| compound | case | theory | remark | transition level ε(-/0) measured from the VBM [eV] |
|---|---|---|---|---|
| triclinic CaSi<sub>2</sub>O<sub>5</sub> | Zr<sub>Si</sub> defect | ML-r2SCAN with HSE06 band edges | further charges may be stable | 6.30 |